# Machine-learning estimates for known or invented materials (not calculations)

Calculations on O8RbTc4 (space group I4/m) with ML-DFT-r2SCAN yield a root-mean-square Fermi velocity of 1.58 ×10⁵ m/s.
Calculations on La3NdO6 (space group R-3) with ML-r²SCAN+U shifted to the HSE06 gap yield a refractive index at 589 nm (E ⊥ c) of 1.97.